Predictions of a model fitted to DFT for materials that may not exist

Compound, Symmetry, Functional, Result
monoclinic Ba2Sn4Sr3, No. 14, ML-DFT (r2SCAN), bulk resistivity at room temperature 233 uOhm cm
orthorhombic Cu2Mg5Sr(017) slab, No. 71, ML-DFT (r2SCAN), surface formation energy 0.80 J m⁻²